(1 0 2)-oriented GaInAu2Te4 surface in I-42m, #121
functional: ML-r2SCAN+rVV10
surface energy: 0.34 J/m2

amorphous Ge36Te34Se30
functional: ML-HSE06 hybrid DFT
remark: a learned potential made the glass
estimated gap without tail states: 1.51 eV

1L-MoSe2 on a Ni(111) electrode
functional: ML-r2SCAN+rVV10 with HSE06 band edges
remark: this method failed a lab check
electron barrier: 0.82 eV

K2Pt(110) (Fm-3m) with a TaB(111) (Cmcm) overlayer
functional: ML-r2SCAN+rVV10
remark: this method failed a lab check
work of separation: 1.94 J/m²

Ge7Si9 in Pm, #6, aluminum on the germanium site
functional: ML-HSE06 hybrid DFT
remark: further charges may be stable
transition level above valence band (0/-1): 0.01 eV

1L-WSe2 on a Ni(100) electrode
functional: ML-r2SCAN+rVV10 with HSE06 band edges
remark: this method failed a lab check
electron barrier: 0.84 eV

melt-quenched amorphous As28S72 (at.%)
functional: ML-r2SCAN+rVV10
remark: a learned potential made the glass
formation energy: -0.01 eV/atom

Ti2Pd3/SiGe(110) interface
functional: ML-r2SCAN with HSE06 band edges
remark: this method failed a lab check
electron barrier: 0.68 eV